ML-DFT (r2SCAN) gives Hf2Zr2TlC2 (Pnnn, no. 48) a resistivity at 300 K of 25.6 μΩ cm.
ML-r2SCAN with HSE06's shift gives amorphous W37Ge34Zn20In9 oxide (remark: a learned potential made the glass; this method failed a lab check) a predicted Tauc gap of 4.28 eV.
ML-r2SCAN+rVV10 gives amorphous Sn17Sb37Se46 (at.%) (remark: a learned potential made the glass) a formation energy of -0.17 eV/atom.
ML-DFT (r2SCAN) predicts that ordered Zr0.25Ti0.75Co (P4/mmm, no. 123) has a predicted band gap of 0.00 eV.